Machine-learning estimates for real and hypothetical materials.

Calculations on C₁₂H₆O₂S₂ [Cm, No. 8] with ML-hybrid DFT (HSE06) yield an estimated energy gap of 2.92 eV.

Calculations on monolayer GaTe on Bi(0001) with ML-r2SCAN+rVV10 with HSE06 band edges (remark: this method failed a lab check) yield an n-type barrier height of 0.44 eV.

With ML-DFT (r2SCAN), we obtain for PdSn on AlN(000-1) an interfacial energy per unit area (γ_int) of 2.18 J/m2.

With ML-r2SCAN+rVV10, we obtain for the Ta(110)/ML BiOI contact an unrelaxed work of separation W_sep of 0.82 J/m2.